Estimates from a network trained on simulations for known or invented materials:

| crystal | theory | remark | effective work function [eV] |
|---|---|---|---|
| Re$_{3}$Ti on an amorphous Al$_{2}$O$_{3}$ substrate, with 4.5 O/nm² at the interface | ML-r2SCAN | a learned potential made the glass; this method failed a lab check | 4.45 |